Neural-network predictions for known or invented materials:

When Pm-3m Pd3Sn(111) on Cm AlGa3N4(010) [wurtzite (11-20)] is calculated with ML-r²SCAN+rVV10 with HSE06 band edges (remark: this method failed a lab check), the electron barrier is 1.81 eV.
We ran ML-r²SCAN+rVV10 with HSE06 band edges on Tc(10-10) (P63/mmc) on BaTiO3(11-20) (R3m) (remark: this method failed a lab check) and found that its electron barrier is 0.23 eV.
We ran ML-r²SCAN+rVV10 with HSE06 band edges on VN(100) (Fm-3m) on Mg3P2(110) (Ia-3) (remark: this method failed a lab check) and found that its electron barrier is 0.65 eV.
We ran ML-r²SCAN+rVV10 with HSE06 band edges on P63/mmc NbSe2(0001) on Im-3 CoSb3(110) (remark: this method failed a lab check) and found that its electron barrier is 0.58 eV.
When NbAu2(10-10) (P6/mmm) on Bi2TeO5(100) (Aem2) is calculated with ML-r²SCAN+rVV10 with HSE06 band edges (remark: this method failed a lab check), the electron barrier is 1.02 eV.
We ran ML-r²SCAN+rVV10 with HSE06 band edges on Fm-3m Ag(110) on I-42m Ag2BaGeS4(110), fit 2 (remark: this method failed a lab check) and found that its electron barrier is 1.01 eV.
When Y2C(0001) (R-3m) on NdScO3(100) (Pnma) is calculated with ML-r²SCAN+rVV10 with HSE06 band edges (remark: this method failed a lab check; 4f levels left out), the electron barrier is 1.38 eV.
We ran ML-r²SCAN+rVV10 with HSE06 band edges on Pm-3m NbIr3(111) on Fm-3m NaI(100), fit 2 (remark: this method failed a lab check) and found that its electron barrier is 1.74 eV.
When Cmcm NiB(010) on 4H SiC(0001)A is calculated with ML-r²SCAN+rVV10 with HSE06 band edges (remark: this method failed a lab check), the electron barrier is 1.85 eV.
We ran ML-r²SCAN+rVV10 with HSE06 band edges on Co2FeGa(110) (Fm-3m) on Bi12SiO20(110) (I23) (remark: this method failed a lab check) and found that its electron barrier is 1.41 eV.
When Hf(0001) (P63/mmc) on Rb2O(111) (Fm-3m) is calculated with ML-r²SCAN+rVV10 with HSE06 band edges (remark: this method failed a lab check), the electron barrier is 2.11 eV.
When Zr9S2(001) (I41/amd) on Ba2CaWO6(001) (I4/m) is calculated with ML-r²SCAN+rVV10 with HSE06 band edges (remark: this method failed a lab check), the electron barrier is 0.35 eV.